Surrogate-model predictions

Task: estimate the ML-estimated r2SCAN+rVV10 result for tin dioxide (100) with an AgMg(110) overlayer (remark: this method failed a lab check: a work of adhesion's change between two substrates).
Answer: ideal work of separation 1.84 J m⁻²

Task: estimate the ML-estimated r2SCAN+rVV10 result for Ni(111) on Mo2C(110) (ζ-Fe2N structure) (remark: this method has passed no lab check, and failed one on pairs that react).
Answer: ideal work of separation 3.94 J m⁻²

Task: estimate the ML-estimated r2SCAN+rVV10 result for P4132 Ta3Al2C(110) on Pm-3m YB6(110).
Answer: ideal work of separation 3.54 J m⁻²

Task: estimate the ML-estimated r2SCAN+rVV10 result for cubic cobalt monosilicide (111) deposited on hcp thallium(10-11).
Answer: ideal work of separation 2.01 J m⁻²